Surrogate-model predictions for known or invented materials (not first-principles results)

[ML-r2SCAN+rVV10] amorphous Te82Ti18 (remark: a learned potential made the glass): Young's modulus (Y) = 22.8 GPa
[ML-r2SCAN+rVV10] amorphous WO3/Ga2O3-doped ZnO (11.7 mol% WO3 and 6.4 mol% Ga2O3) (remark: a learned potential made the glass): Young's modulus (Y) = 83 GPa
[ML-r2SCAN+rVV10] amorphous GeO2-La2O3-HfO2-TiO2 (molar ratio 76.2:5.8:8.5:9.5) (remark: a learned potential made the glass): Young's modulus (Y) = 66 GPa
[ML-r2SCAN+rVV10] amorphous Ta2O5-Nb2O5-ZrO2-Y2O3 (molar ratio 49.1:22.3:21.4:7.1) (remark: a learned potential made the glass): Young's modulus (Y) = 90 GPa
[ML-r2SCAN+rVV10] amorphous Ge36Te36B14Se14 (remark: a learned potential made the glass): Young's modulus (Y) = 30.1 GPa
[ML-r2SCAN+rVV10] amorphous Sb24Te25Ge51 (remark: a learned potential made the glass): Young's modulus (Y) = 39.2 GPa
[ML-r2SCAN+rVV10] amorphous Al2O3-TiO2-La2O3-SrO (molar ratio 43.2:45.5:8.3:3) (remark: a learned potential made the glass): Young's modulus (Y) = 127 GPa
[ML-r2SCAN+rVV10] amorphous Ni47Si37C16 (2.464 g/cm3) (remark: a learned potential made the glass): Young's modulus (Y) = 177 GPa